Estimates for ideal, clean interfaces

crystal  theory  remark  result
P21/c MoO2(010) on Fm-3m NdS(100)  ML-estimated r2SCAN+rVV10  -  work of interfacial separation 1.9 J/m2
I4/mmm MoSi2(110) on R-3 Pd20Te7(11-20)  ML-estimated r2SCAN+rVV10  -  work of interfacial separation 2.9 J/m2
Ba(110) on TaN(001) (rock salt structure)  ML-estimated r2SCAN+rVV10  this method has passed no lab check, and failed one on pairs that react  work of separation (WoS) 1.2 J/m2
TiH2(101)/SrSnO3(001)  ML-estimated r2SCAN+rVV10  this method failed a lab check: work of separation  work of interfacial separation 2.1 J/m2
La(001) bonded to N-terminated Ta2N(−12−11) (ε-Fe2N type)  ML-estimated r2SCAN+rVV10  this method has passed no lab check, and failed one on pairs that react  work of separation (WoS) 2.6 J/m2
PtSe2(0001)/GdScO3(110)  ML-estimated r2SCAN+rVV10  this method failed a lab check: work of separation  work of interfacial separation 0.5 J/m2
Hf(10-10)/CaF2(111)  ML-estimated r2SCAN+rVV10  this method failed a lab check: work of separation  work of interfacial separation 1 J/m2
La(111) on LaScO3(001) (orthorhombic perovskite structure)  ML-estimated r2SCAN+rVV10  this method failed a lab check: a work of adhesion's change between two substrates  work of separation (WoS) 1.4 J/m2
BaPd(010)/CaCN2(01-12)  ML-estimated r2SCAN+rVV10  this method failed a lab check: work of separation  work of interfacial separation 0.4 J/m2
LaMg2(110)/TiS3(001)  ML-estimated r2SCAN+rVV10  this method failed a lab check: work of separation  work of interfacial separation 2.2 J/m2
MnPt(101)/hexagonal MoTe2(0001)  ML-estimated r2SCAN+rVV10  this method failed a lab check: work of separation  work of interfacial separation 0.9 J/m2
LiPd(10-10)/W2B(001)  ML-estimated r2SCAN+rVV10  -  work of interfacial separation 4.1 J/m2
ScSi(010)/ThNi2(10-11)  ML-estimated r2SCAN+rVV10  -  work of interfacial separation 2.4 J/m2
Ta2N(10-10)/LiPd(10-11)  ML-estimated r2SCAN+rVV10  -  work of interfacial separation 2.9 J/m2
Ni3Ge(100)/NbAs(103)  ML-estimated r2SCAN+rVV10  -  work of interfacial separation 3.8 J/m2
Sr2Nb5O9(001)/Ni5Ge3(100)  ML-estimated r2SCAN+rVV10  -  work of interfacial separation 1.7 J/m2